# Machine-learning estimates

ML-r2SCAN+rVV10 predicts that O7 Pb1 Ti3 (No. 11) has an effective mass of electrons of 2.70 m₀.

ML-DFT (r2SCAN) predicts that Ga1 Li3 Rb2 S4 (No. 72) has an effective mass of electrons of 0.49 m₀.

ML-DFT (r2SCAN) predicts that Cu1 O6 P1 Sb1 (No. 15) has an effective mass of electrons of 11.9 m₀.

ML-r2SCAN+rVV10 predicts that Br5 F1 K2 Sn1 (No. 107) has an effective mass of electrons of 0.43 m₀.

ML-r2SCAN+rVV10 predicts that Zn2As3H22N3O8 (P-3m1) has an effective mass of electrons of 0.78 m₀.

ML-DFT (r2SCAN) predicts that BaAl2GeB4O11 (C2/c) has an effective mass of electrons of 2.01 m₀.

ML-r2SCAN+rVV10 gives H5 Rb7 Se1 (No. 63) an effective mass of electrons of 0.71 m₀.

ML-r2SCAN, without spin-orbit coupling, over all directions gives Mg4 N4 Zr1 (No. 141) an effective mass of electrons of 0.36 m₀.